Estimated by a model fitted to DFT

zinc-blende Si0.5Ge0.5, substitutional antimony impurity at the silicon site next to the fluorine interstitial, ordered alloy phase / estimated DFT-HSE06 / pairing energy for Fermi level at the conduction band minimum (> 0 is attractive): 0.41 eV
2H-AlN, substitutional arsenic impurity at the nitrogen site next to a substitutional antimony impurity at the aluminum site / surrogate DFT-HSE06 / pairing energy for As_{N} (q = 0) + Sb_{Al} (q = -1) ⇌ (As_{N}-Sb_{Al}) (q = -1) (> 0 is attractive): 0.86 eV